Machine-learning estimates, not calculations

Within surrogate HSE, the In_{Si}–F_{Si} center in diamond cubic Si in Fd-3m is found to have a binding energy (positive if they attract) (F_Si(+2) + In_Si(-1) → F_Si–In_Si(+1)) of 2.23 eV. A complex of a vanadium interstitial defect and a carbon atom occupying an oxygen lattice site in theta-Al2O3 was studied in ML-estimated HSE, where its binding energy (positive if they attract) (C_O(+4) + vanadium_i(+2) → C_O–vanadium_i(+6)) equals -2.46 eV. The C_{i}–N_{Al} center in wurtzite AlN was studied in ML-HSE, where its binding energy (positive if they attract) (Fermi level at the conduction band's bottom) equals 0.94 eV.